Surrogate-model predictions

When a Si–Cd defect pair (SiAl–CdAl) in theta-Al$_{2}$O$_{3}$ is calculated with surrogate HSE06 hybrid DFT (remark: shallow levels aren't counted), the trap level E$_{t}$ − E$_{v}$ (+/0) is 0.52 eV.
When As on O's site next to Y on Si's site in α-quartz SiO2 [P3221] is calculated with ML-estimated HSE06 hybrid DFT, the E$_{bind}$ for As$_\text{O}$[2+] + Y$_\text{Si}$[+] → (As$_\text{O}$-Y$_\text{Si}$)[3+] (isolated defects minus complex) is 5.21 eV.
When Cu on W's site next to interstitial H in 2H-WSe2 [P63/mmc] is calculated with ML-estimated HSE06 hybrid DFT, the E$_{bind}$ for Cu$_\text{W}$[-] + H$_\text{i}$[+] → (Cu$_\text{W}$-H$_\text{i}$)[0] (isolated defects minus complex) is 0.86 eV.
We ran surrogate HSE06 hybrid DFT on a Cr–Sc defect pair (Cr$_\text{i}$–Sc$_\text{Ga}$) in GaInO$_{4}$Zn [No. 10] (ordered alloy structure) and found that its E$_{bind}$ for Sc$_\text{Ga}$[0] + Cr$_\text{i}$[+] → (Sc$_\text{Ga}$-Cr$_\text{i}$)[+] (isolated defects minus complex) is 0.2 eV.
We ran surrogate HSE06 hybrid DFT on a Zr–Sr defect pair (ZrY–SrY) in bixbyite O$_{3}$Y$_{2}$ (remark: shallow levels aren't counted) and found that its trap depth E$_{c}$ − E$_{t}$ (0/-) is 0.31 eV.
When As on N's site next to Ni on B's site in h-BN [P63/mmc] is calculated with ML-predicted HSE06 hybrid DFT (remark: shallow levels aren't counted), the trap level E$_{t}$ − E$_{v}$ (0/-) is 2.66 eV.
We ran ML-predicted HSE06 hybrid DFT on Be on Si's site next to Si on N's site in β-Si3N4 [P63/m] and found that its E$_{bind}$ for Be$_\text{Si}$[0] + Si$_\text{N}$[2+] + h⁺ → (Be$_\text{Si}$-Si$_\text{N}$)[3+] (isolated defects minus complex) is 7.23 eV.
We ran ML-predicted HSE06 hybrid DFT on Li on Zr's site next to Se on O's site in HfZrO4 [Pc] (an ordered alloy) and found that its E$_{bind}$ for Li$_\text{Zr}$[-] + Se$_\text{O}$[2+] → (Li$_\text{Zr}$-Se$_\text{O}$)[+] (isolated defects minus complex) is 3.97 eV.
When a P–Lu defect pair (PO–LuHf) in monoclinic HfO$_{2}$ [No. 14] is calculated with surrogate HSE06 hybrid DFT (remark: shallow levels aren't counted), the trap level E$_{t}$ − E$_{v}$ (2+/+) is 2.64 eV.
When a Li–Cu defect pair (Li$_\text{i}$–Cu$_\text{i}$) in beta-Ga$_{2}$O$_{3}$ [No. 12] is calculated with ML-predicted HSE06 hybrid DFT, the E$_{bind}$ for Cu$_\text{i}$[2+] + Li$_\text{i}$[+] → (Cu$_\text{i}$-Li$_\text{i}$)[3+] (isolated defects minus complex) is -0.56 eV.
When Cl on O's site next to interstitial K in monoclinic ZrO2 [P21/c] is calculated with surrogate HSE06 hybrid DFT (remark: shallow levels aren't counted), the trap level E$_{t}$ − E$_{v}$ (+/0) is 4.76 eV.
When W migration by the interstitial mechanism in SiC [P63mc] (4H, charge +1) is calculated with estimated r2SCAN meta-GGA, the migration barrier is 2.51 eV.